non-crystalline germanium titanium yttrium oxide (Ti/(Ge+Ti+Y) = 0.08, Y/(Ge+Ti+Y) = 0.06) was studied in an ML model of a learned potential, where its density equals 3.34 g/cm³. NbRu (Pm-3m) was studied in ML-r2SCAN, where its resistivity at 300 K equals 47 μΩ cm.